| Crystal | Space group | System | Functional | Remark | Transition level above valence band (+1/0) [eV] |
|---|---|---|---|---|---|
| Ga₂Cr₂RaBaO₈ | Pnma | O vacancy | ML-r2SCAN with HSE06 band edges | further charges may be stable | 2.0 |
| TiLiBO₄ | I-4 | O vacancy | ML-DD-RSH-CAM | further charges may be stable | 5.7 |
| Nb₂S₉ | P-1 | H interstitial defect | ML-hybrid DFT (HSE06) | further charges may be stable | 0.3 |
| InIrZrMg | F-43m | Y-on-In substitution | ML-hybrid DFT (HSE06) | further charges may be stable | 0.0 |
| Te3Si2As4 | C2/c | As vacancy | ML-hybrid DFT (HSE06) | further charges may be stable | 0.3 |
| Ga₆Ba₂O₁₁ | Pnnm | Cr-on-Ga substitution | ML-hybrid DFT (HSE06) | further charges may be stable | 2.5 |
| ordered In₀.₅Al₀.₅P | P-4m2 | native P interstitial | ML-r2SCAN with HSE06 band edges | further charges may be stable | 1.1 |
| AgAlSeS | Cc | Ba on Ag's site | ML-r2SCAN with HSE06 band edges | further charges may be stable | 2.6 |